Estimated by a model fitted to DFT

## film of ZrO₂(001) (P4₂/nmc) on NaI(100) (Fm3̄m)
ML-r²SCAN+rVV10 results
work of separation: 0.29 J/m²

## Fm-3m Ir2P(100) on Fm-3m Al(111)
ML-r²SCAN+rVV10 results
work of separation: 5.59 J/m²

## film of CaTi₂O₄(010) (Cmcm) on ScAlN₂(100) (Pmc2₁) [wurtzite (11-20)]
ML-r²SCAN+rVV10 results
remark: this method failed a lab check: work of separation
work of separation: 2.52 J/m²

## film of Ni₃Ge(100) (Pm3̄m) on W₂B(001) (I4/mcm)
ML-r²SCAN+rVV10 results
work of separation: 6.71 J/m²

## film of NbN(100) (Fm3̄m) on CaCN₂(112̄0) (R3̄m)
ML-r²SCAN+rVV10 results
remark: this method failed a lab check: work of separation
work of separation: 1.08 J/m²

## RuAl(110)/Ca-terminated orthorhombic perovskite-structured CaSnO₃(010) interface
ML-r²SCAN+rVV10 results
remark: this method failed a lab check: a work of adhesion's change between two substrates
work of separation: 1.15 J/m²

## film of TmOI(001) (P4/nmm) on CaCd₂As₂(0001) (P3̄m1)
ML-r²SCAN+rVV10 results
work of separation: 0.33 J/m²

## film of KHoS₂(101̄1) (R3̄m) on NiCl₂(0001) (R3̄m)
ML-r²SCAN+rVV10 results
work of separation: 0.22 J/m²

## film of LiRhO₂(101̄4) (R3̄m) on Te(101̄0) (P3₁21)
ML-r²SCAN+rVV10 results
work of separation: 0.99 J/m²

## Y(0001) on Hf-ended SrHfO3(010) (orthorhombic perovskite structure)
ML-r²SCAN+rVV10 results
remark: this method failed a lab check: a work of adhesion's change between two substrates
work of separation: 1.96 J/m²

## film of HoAs(100) (Fm3̄m) on TiN(100) (Fm3̄m)
ML-r²SCAN+rVV10 results
work of separation: 1.26 J/m²

## In(101) on Ti-ended TiB2(0001) (aluminium diboride structure)
ML-r²SCAN+rVV10 results
remark: this method has passed no lab check, and failed one on pairs that react
work of separation: 3.38 J/m²

## film of BaF₂(111) (Fm3̄m) on MgGeO₃(110) (C2/c)
ML-r²SCAN+rVV10 results
work of separation: 0.78 J/m²

## film of BaSnO₃(110) (Pm3̄m) on Ca₂SnO₄(010) (Pbam)
ML-r²SCAN+rVV10 results
work of separation: 1.87 J/m²

## film of ErMg(110) (Pm3̄m) on Ho₂O₃(110) (Ia3̄)
ML-r²SCAN+rVV10 results
remark: this method failed a lab check: work of separation
work of separation: 2.36 J/m²

## I4/mcm Zr2Ni(110) on Fm-3m RaF2(111)
ML-r²SCAN+rVV10 results
remark: this method failed a lab check: work of separation
work of separation: 1.05 J/m²

## Pm-3m ScRh3(100) on I-42m Cu2HgSiTe4(001)
ML-r²SCAN+rVV10 results
remark: this method failed a lab check: work of separation
work of separation: 2.32 J/m²

## film of Cr₂AlC(0001) (P6₃/mmc) on Mo₂N(101) (I4₁/amd)
ML-r²SCAN+rVV10 results
work of separation: 5.27 J/m²

## film of W₅Si₃(100) (I4/mcm) on CaBr₂(010) (Pnnm)
ML-r²SCAN+rVV10 results
remark: this method failed a lab check: work of separation
work of separation: 0.72 J/m²

## Ru(0001)/MoSi-terminated A15-structured Mo₃Si(001) interface
ML-r²SCAN+rVV10 results
remark: this method has passed no lab check, and failed one on pairs that react
work of separation: 4.91 J/m²

## film of Ti₂GaN(0001) (P6₃/mmc) on Au(100) (Fm3̄m)
ML-r²SCAN+rVV10 results
work of separation: 4.51 J/m²

## film of Cu₃Sn(001) (Pmmn) on TbAs(100) (Fm3̄m)
ML-r²SCAN+rVV10 results
work of separation: 1.12 J/m²

## film of BaNb₇O₉(001) (P4/mmm) on W(100) (Im3̄m)
ML-r²SCAN+rVV10 results
work of separation: 2.59 J/m²

## film of Ni₂In₃(011̄1) (P3̄m1) on VN(100) (Fm3̄m)
ML-r²SCAN+rVV10 results
work of separation: 1.18 J/m²